Surrogate-model predictions

Task: estimate the estimated HSE06 result for Ge substituting for Si paired with S in place of one Si atom in 3C-SiC.
Answer: binding energy with the Fermi level at the valence band's top -0.02 eV